Machine-learning estimates, not calculations

monoclinic HfO2, Mg on Hf's site next to Mo on Hf's site by estimated HSE06 (remark: shallow levels aren't counted) → transition level above valence band (-1/-2) 3.76 eV
diamond, H_i-N_i pair by ML-estimated HSE06 → binding energy (positive if they attract) (H_i(0) + N_i(-1) → H_i–N_i(-1)) 2.3 eV